These notes report only estimates from a machine-learned model of what the named methods would give, not calculations or measurements. Some random noise has been added.

For the Ag(001)/C40-structured NbSi2(11-21) junction incorporating a sheet density of 6.0e14 carbon atoms per cm² (remark: this method has passed no lab check, and failed one on pairs that react), the relaxed work of adhesion expected from ML-r2SCAN+rVV10 is 1.8 J/m2.
Note on the Rh(111)/HfO2(001) (baddeleyite type) stack with fluorine at a coverage of 0.77 ML between the layers (remark: this method failed a lab check: a work of adhesion's change between two substrates): relaxed work of separation (cost per unit area of detaching the film, with the impurity on the more favourable face) with ML-r2SCAN+rVV10 is 1.8 J/m2.
For reference, the ML-r2SCAN+rVV10 relaxed work of adhesion for an overlayer of RuAl(110) on Re-terminated rhenium diboride-structured ReB2(0001) with nitrogen at a coverage of 3/4 ML at the buried interface (remark: this method has passed no lab check, and failed one on pairs that react) is 2.82 J/m2.
As for Nb(110) on rock salt-structured TiN(110) with a sheet density of 1.1e15 aluminum atoms per cm² between them (remark: this method has passed no lab check, and failed one on pairs that react), the work of separation (relaxed, with the impurity staying on whichever surface gives the lower energy) with ML-r2SCAN+rVV10 comes out at about 3.0 J/m2.
Applied to a layer of Cu(001) on a substrate of ζ-Fe2N-structured Mo2C(111) with an amount of hydrogen equivalent to 1/4 ML sandwiched between them (remark: not checked against measurements), ML-r²SCAN gives the work of separation (relaxed, with the impurity staying on whichever surface gives the lower energy) as 2.23 J/m2.
Modelling an overlayer of Au(111) on Ti-terminated 211 MAX-structured Ti2SC(0001) with 1.3e15 atoms/cm² of oxygen at the buried interface (remark: not checked against measurements) with ML-r²SCAN, one finds that the interfacial work of separation is about 0.0 J/m2.
Result for the Au(001)/Al-terminated 211 MAX-structured Nb2AlC(0001) interface with 3.0e14 atoms/cm² of chlorine (remark: not checked against measurements), ML-r²SCAN level, work of separation after relaxation: 1.63 J/m2.
Note that the ML-r²SCAN film-substrate work of separation (including relaxation, with the impurity remaining on the surface where it is more stable) for the W(110)/rock salt-structured TiC(001) interface after the addition of carbon at a coverage of 2/3 ML (remark: not checked against measurements) is 3.6 J/m2.
The entry for Cu(111) bonded to fluorite-structured SrF2(110) with zirconium at an areal density of 11.7 nm^-2 in between (remark: this method failed a lab check: a work of adhesion's change between two substrates) records the ML-r2SCAN+rVV10 work of separation after relaxation as 1.1 J/m2.
With ML-r2SCAN+rVV10, the relaxed separation energy per unit area for the Au(001)/X2 oxyorthosilicate-structured Y2SiO5(-111) junction incorporating 2.6 atoms of fluorine per square nanometre (remark: this method failed a lab check: a work of adhesion's change between two substrates) is 1.9 J/m2.
Based on ML-r2SCAN+rVV10, the relaxed adhesion energy (work per area to split the interface, minimized over which surface keeps the impurity) for Ag(111) deposited over zirconium at a coverage of 0.42 ML on SrO-terminated cubic perovskite-structured SrTiO3(001) (remark: this method failed a lab check: a work of adhesion's change between two substrates) is estimated at about 2.4 J/m2.
The impurity-modified work of separation that ML-r2SCAN+rVV10 assigns to the Pd(111)/Al-terminated γ-LiAlO2-structured LiAlO2(101) interface after the addition of 1/2 ML of oxygen (remark: this method failed a lab check: a work of adhesion's change between two substrates) is 1.4 J/m2.
This section concerns the Au(001)/ζ-Fe2N-structured W2C(101) boundary decorated with carbon at a coverage of 1/2 ML (remark: not checked against measurements), whose separation energy per unit area (after relaxation, impurity kept on the side that minimizes the energy) in ML-r²SCAN is 1.3 J/m2.
ML-r²SCAN | Ta(110) deposited over nitrogen at 0.90 monolayer coverage on orthorhombic perovskite-structured YAlO3(100) (remark: not checked against measurements) | impurity-modified work of separation | 1.65 J/m2
With ML-r2SCAN+rVV10, the relaxed interfacial work of separation for the interface between Cu(001) and B-terminated aluminium diboride-structured TiB2(0001) containing 2.5 atoms/nm² of titanium (remark: this method has passed no lab check, and failed one on pairs that react) is 4.2 J/m2.
ML-r2SCAN+rVV10 impurity-modified work of separation for the Bi(0001)/CuAl2-structured Ta2Si(101) stack with aluminum at an areal density of 3.3 nm^-2 between the layers (remark: this method has passed no lab check, and failed one on pairs that react): about 1.12 J/m2.
For the W(110)/S-terminated 211 MAX-structured Ti2SC(0001) interface with chlorine impurities at 4.5e14 cm⁻² (remark: not checked against measurements), the ML-r²SCAN relaxed work of adhesion is about 0.2 J/m2.
